Surrogate-model predictions

Pm-3m HoHg(100) on P42/n Zr3Ge(100) by estimated r2SCAN+rVV10 -> ideal work of separation (W<sub>sep</sub>) 2.93 J m⁻²
Al<sub>3</sub>Sc(111) on a LaOBr(001) substrate by estimated r2SCAN+rVV10 (remark: this method failed a lab check: a work of adhesion's change between two substrates) -> separation work 0.29 J m⁻²